compound; space group; case; functional; lattice thermal conductivity (c) [W/(m K)]
Hg4Zr4O11; P1; for T = 300 K; ML-DFT (r2SCAN); 1.32